# Surrogate-model predictions

Formula; Symmetry; Case; Functional; Defect formation energy [eV]
Ni2La3Si2N3; I4/mmm; neutral vacancy on the nitrogen sublattice (V_N), under nitrogen-rich conditions; ML-DFT-PBEsol; 2.50
SmCuC2N4; R-3m; neutral vacancy on the nitrogen sublattice (V_N), under nitrogen-rich conditions; ML-DFT-r2SCAN; 2.91
Si9H4C3Br4O2; P2_1/c; neutral vacancy on the bromine sublattice (V_Br), under bromine-rich conditions; ML-r²SCAN+rVV10; 3.03
Ta5Mg2S5; P-1; neutral vacancy on the sulfur sublattice (V_S), under sulfur-rich conditions; ML-DFT-r2SCAN; 3.71
Zn3O5C; C2; neutral vacancy on the carbon sublattice (V_C), under carbon-rich conditions; ML-DFT-r2SCAN; 7.35
MnLiP; Pbam; neutral vacancy on the manganese sublattice (V_Mn), under manganese-rich conditions; ML-DFT-r2SCAN; 1.93
SrSi2S5; R-3c; neutral vacancy on the silicon sublattice (V_Si), under silicon-rich conditions; ML-r²SCAN+rVV10; 3.52
CuNiLiSi; F-43m; neutral vacancy on the silicon sublattice (V_Si), under silicon-rich conditions; ML-DFT-r2SCAN; 2.14
PbMgGeS4; I-4; neutral Ge vacancy, Ge-rich; ML-r²SCAN+rVV10; 3.32
Ni9FeTi2; P4/mmm; neutral vacancy on the nickel sublattice (V_Ni), under nickel-rich conditions; ML-DFT-r2SCAN; 1.78
NiHf3O6; Cmmm; neutral vacancy on the oxygen sublattice (V_O), under oxygen-rich conditions; ML-DFT-r2SCAN; 5.72
NbBi24Sb7S48; P1; neutral vacancy on the sulfur sublattice (V_S), under sulfur-rich conditions; ML-r²SCAN+rVV10; 1.29
SrCaTeSe; P63mc; neutral Se vacancy, Se-rich; ML-r²SCAN+rVV10; 5.22
HgDySi; P6_3mc; neutral vacancy on the mercury sublattice (V_Hg), under mercury-rich conditions; ML-DFT-r2SCAN; 0.55
bismuth monoxide (BiO); P-3m1; neutral vacancy on the bismuth sublattice (V_Bi), under bismuth-rich conditions; ML-r²SCAN+rVV10; 0.76
CuTiSr; Pnma; neutral vacancy on the titanium sublattice (V_Ti), under titanium-rich conditions; ML-DFT-r2SCAN; 1.25